Estimated by a model fitted to DFT

According to ML-estimated r²SCAN+rVV10, cubic LiCl(100) covered by hexagonal TiB2(10-11) (remark: this method failed a lab check: work of separation) has a work of separation of 0.41 J/m². At the ML-estimated r²SCAN+rVV10 level, P6222 TaGe2(10-10) on F-43m BAs(110) (remark: this method failed a lab check: work of separation) shows a work of separation of 2.52 J/m². According to ML-estimated r²SCAN+rVV10, orthorhombic Ni3B(010) covered by orthorhombic Pd2B(101) has a work of separation of 4.29 J/m². At the ML-estimated r²SCAN+rVV10 level, orthorhombic KO(111) covered by tetragonal ScPO4(110) shows a work of separation of 0.44 J/m².